Machine-learning estimates, not calculations

{"compound": "alpha-Al2O3", "space_group": "R-3c", "system": "Li in place of one Al atom next to Mg on the Al site", "method": "estimated HSE06", "remark": "shallow levels aren't counted", "ε(-1/-2) referenced to the valence band edge [eV]": 1.71}
{"compound": "silicon", "system": "Fe atom at an interstitial site paired with a Fe interstitial", "method": "surrogate HSE06", "binding energy for Fe_i(0) + Fe_i(+1) → Fe_i–Fe_i(+1) [eV]": 0.34}
{"compound": "monoclinic HfO2", "space_group": "P21/c", "system": "B_Hf-O_Hf pair", "method": "ML-HSE06", "binding energy (positive if they attract) (B_Hf(0) + O_Hf(+1) → B_Hf–O_Hf(+1)) [eV]": 1.63}
{"compound": "4H-SiC", "system": "extra O atom between lattice sites immediately neighbouring one W atom in place of a host C atom", "method": "estimated HSE06", "binding energy (positive if they attract) (W_C(+1) + O_i(-2) → W_C–O_i(-1)) [eV]": 2.01}
{"compound": "cadmium telluride", "system": "interstitial vanadium diffusion, +1 charge state", "method": "surrogate hybrid DFT (HSE06)", "migration barrier [eV]": 0.77}
{"compound": "bulk 2H-WSe2", "system": "0 state of mobile interstitial Ru", "method": "estimated r2SCAN", "rate-limiting migration barrier [eV]": 1.42}
{"compound": "CaF2", "space_group": "Fm-3m", "system": "+1 state of diffusing Ni interstitials, fluorite-type", "method": "ML-predicted r2SCAN", "energy barrier for diffusion (excluding formation) [eV]": 1.65}
{"compound": "bulk 2H-MoS2", "system": "B_Mo-Sn_Mo complex", "method": "ML-estimated HSE06", "binding energy (positive if they attract) (B_Mo(-1) + Sn_Mo(-2) → B_Mo–Sn_Mo(-3)) [eV]": -0.15}
{"compound": "2H-WS2", "space_group": "P63/mmc", "system": "Fe on the W sublattice and Si occupying one W site side by side", "method": "ML-estimated HSE06", "remark": "shallow levels aren't counted", "0/-1 thermodynamic level (from VBM) [eV]": 0.32}
{"compound": "Sc2O3", "space_group": "Ia-3", "system": "Ba migration by the interstitial mechanism, bixbyite, charge +2", "method": "ML-estimated HSE06", "long-range migration barrier [eV]": 2.12}
{"compound": "β-Ga2O3", "system": "one Cu atom in place of a host Ga atom directly beside Hf substituting for Ga", "method": "ML-HSE06", "pair binding energy (Cu_Ga(-2) + Hf_Ga(+1) → Cu_Ga–Hf_Ga(-1)) [eV]": 1.03}
{"compound": "GeO2", "system": "mobile interstitial Cr, q = +2, rutile", "method": "ML-HSE06", "migration energy [eV]": 1.41}
{"compound": "crystalline InGaZnO4, with Ga and Zn ordered in rows", "system": "complex of Ge on the Ga sublattice and the Mg_Ga substitutional defect at nearest-neighbour separation", "method": "surrogate HSE06", "remark": "shallow levels aren't counted", "(+1/0) level measured from the valence band maximum [eV]": 0.07}
{"compound": "rutile TiO2", "space_group": "P42/mnm", "system": "empty O lattice site in the first coordination shell of K at a site normally held by Ti", "method": "surrogate HSE06", "remark": "shallow levels aren't counted", "position of the +2/+1 level above the VBM [eV]": 0.58}
{"compound": "GaAs", "space_group": "F-43m", "system": "Fe_Ga–V_Ga complex with charge -2, zinc-blende", "method": "surrogate r2SCAN", "migration enthalpy [eV]": 2.04}
{"compound": "cubic BN", "system": "C replacing a B atom paired with Sn in place of one B atom", "method": "estimated HSE06", "neutral binding energy [eV]": 2.34}
{"compound": "ZB InP", "system": "Ag on In's site next to Y on In's site", "method": "ML-HSE06", "charge-neutral pair binding energy [eV]": 0.09}
{"compound": "beta-Si3N4", "space_group": "P63/m", "system": "As at a site normally held by Si adjacent to Mg at a site normally held by Si", "method": "ML-HSE06", "stabilization energy of the pair in As_Si(-1) + Mg_Si(-2) → As_Si–Mg_Si(-3) [eV]": -0.7}
{"compound": "rock-salt MgO", "system": "1NN complex of one P atom in place of a host O atom with interstitial C", "method": "estimated HSE06", "remark": "shallow levels aren't counted", "energy of the +2/+1 transition above the valence band top [eV]": 2.18}
{"compound": "hexagonal La2O3", "system": "Zr-on-La substitution adjacent to the H_i defect", "method": "estimated HSE06", "binding energy with pair and constituents neutral [eV]": 3.49}
{"compound": "monoclinic ZrO2", "space_group": "P21/c", "system": "strontium replacing a zirconium atom next to a vacant zirconium site", "method": "surrogate HSE06", "binding energy, neutral complex from neutral partners [eV]": 1.67}
{"compound": "rhombohedral LaAlO3", "space_group": "R-3c", "system": "As_Al-Ge_La pair", "method": "surrogate HSE06", "remark": "shallow levels aren't counted", "-1/-3 level relative to the VBM [eV]": 4.78}
{"compound": "wurtzite BeO", "system": "Li_Be-Sr_Be pair", "method": "surrogate HSE06", "binding energy when E_F lies at the valence band's top [eV]": 0.72}
{"compound": "rhombohedral yttrium oxide fluoride", "system": "migration of the vanadium interstitial, q=+1", "method": "estimated r²SCAN", "migration barrier [eV]": 1.54}
{"compound": "HfZrO4", "space_group": "Pc", "system": "La_Hf-Sc_Hf pair, an ordered alloy", "method": "estimated HSE06", "remark": "shallow levels aren't counted", "+2/+1 level relative to the VBM [eV]": 0.44}
{"compound": "diamond-cubic Ge", "system": "Al at a site normally held by Ge as a nearest neighbour of the N_i defect", "method": "surrogate HSE06", "remark": "shallow levels aren't counted", "0/-1 charge-state transition energy above the VBM [eV]": 0.72}
{"compound": "bixbyite In2O3", "space_group": "Ia-3", "system": "nearest-neighbor pair of substitutional C on the In sublattice and Al on the In site", "method": "ML-HSE06", "remark": "shallow levels aren't counted", "CBM-referenced depth of ε(+2/+1) [eV]": 1.91}
{"compound": "wurtzite ZnO", "system": "Hf on the Zn sublattice directly beside an interstitial Zn atom", "method": "ML-HSE06", "energy released by the reaction Hf_Zn(+2) + Zn_i(+2) → Hf_Zn–Zn_i(+4) [eV]": -1.75}
{"compound": "wurtzite GaN", "space_group": "P63mc", "system": "one Li atom in place of a host Ga atom paired with P occupying one Ga site at nearest-neighbour distance", "method": "surrogate HSE06", "remark": "shallow levels aren't counted", "ε(+1/0) referenced to the valence band edge [eV]": 0.52}
{"compound": "cubic BAs", "space_group": "F-43m", "system": "complex of one Ag atom in place of a host B atom and Si at a site normally held by B at nearest-neighbour separation", "method": "ML-estimated HSE06", "binding energy associated with Ag_B(-2) + Si_B(+1) → Ag_B–Si_B(-1) [eV]": 0.79}
{"compound": "rutile SnO2", "system": "substitutional arsenic on the oxygen sublattice next to zirconium in place of one tin atom", "method": "ML-HSE06", "binding energy, neutral complex from neutral partners [eV]": 0.07}
{"compound": "zinc-blende SiGe", "space_group": "F-43m", "system": "single Ag atom replacing Si and an extra Cu atom between lattice sites side by side, an ordered alloy", "method": "ML-predicted HSE06", "binding energy with pair and constituents neutral [eV]": 1.38}